Machine-learning estimates, not calculations

ML-estimated r2SCAN+rVV10 run on LiO(10-10) (P63/mmc) covered by IrO2(100) (P42/mnm) (remark: this method failed a lab check: work of separation) finished: work of separation = 1 J/m²